Machine-learning estimates for materials that may not exist

compound, symmetry, functional, remark, top zone-centre optical mode [cm^-1]
Cs₄IrO₆, "R3̄c, #167", ML-r²SCAN, without LO-TO splitting, 706
Li₄TaNb₃I₁₆O₄, "P3m1, #156", ML-r2SCANh, without LO-TO splitting, 794
Cs2CuBr4, Pnma, ML-r2SCAN+U, without LO-TO splitting, 238
NiMnCr2O6, R3, ML-r2SCAN+U, without LO-TO splitting, 667